These calculated values have been blurred a little, so none is exact

We ran approximate HSE06 on a vacant As site beside Si on the As site in zinc-blende BAs (remark: Si_As–v_As(0) can rearrange into a lower defect; v_As(0) can rearrange into a lower defect) and found that its binding energy (positive if they attract) (Fermi level at mid-gap) is 0.1 eV.
We ran approximate HSE06 on C on S's site next to Nb on Mo's site in molybdenite (MoS2) [P63/mmc] and found that its equilibrium binding energy at mid-gap is -0.13 eV.